Values estimated by a neural network for possibly hypothetical materials (not calculations)

ML-r2SCAN+U predicts that CoIrAsO6 (P-31c) has a magnetization of 0.229 T.
ML-r2SCAN+U gives CaNi2VF8 (Cmmm) a mean sound speed of 3.29 km/s.
ML-HSE06 + SOC predicts that AlSb0.5625As0.4375/In0.8125Ga0.1875As0.625P0.375 grown on InP(001) has a predicted Eg(AlAs0.4375Sb0.5625) of 1.48 eV.
ML-DFT (r2SCAN) predicts that tetragonal BaInO (P4/mmm, No. 123) has a density of 6.11 g/cm3.